Machine-learning estimates, not calculations

[ML-estimated HSE06] Si-I, Ag on Si's site next to Pt on Si's site: charge-conserving binding energy for Ag_Si(0) + Pt_Si(0) → Ag_Si–Pt_Si(0) = 1.54 eV
[surrogate HSE06] sphalerite-type CdTe, Ti in place of one Cd atom next to a vacancy on the Cd site: binding energy (positive if they attract) (between neutral defects) = 1.79 eV
[ML-HSE06] sapphire (Al2O3), Ga_Al-Mo_Al complex: binding energy of the complex formed via Ga_Al(0) + Mo_Al(-1) → Ga_Al–Mo_Al(-1) = 0.1 eV
[estimated HSE06] wurtzite GaN (P63mc), substitutional titanium on the gallium sublattice beside calcium in place of one gallium atom: binding energy with the Fermi level at the valence band's top = 0.34 eV
[ML-predicted HSE06] monoclinic Ga2O3, nearest-neighbor pair of substitutional Zn on the Ga sublattice and substitutional I on the O sublattice: binding energy of the complex formed via I_O(+3) + Zn_Ga(+1) → I_O–Zn_Ga(+4) = 1.76 eV
[ML-estimated HSE06] bulk 2H-WS2, nearest-neighbor pair of the S vacancy and a Sc atom occupying a W site: binding energy for Sc_W(-2) + v_S(0) → Sc_W–v_S(-2) = 0.43 eV
[estimated HSE06] β-Si3N4, Sc atom occupying a Si site beside substitutional C on the Si sublattice: defect-pair binding energy for C_Si(+1) + Sc_Si(0) → C_Si–Sc_Si(+1) = 1.27 eV
[surrogate HSE06] 4H-SiC, nearest-neighbour configuration of a single Pt atom replacing C and an extra O atom between lattice sites: binding energy for Pt_C(-1) + O_i(0) → Pt_C–O_i(-1) = 1.43 eV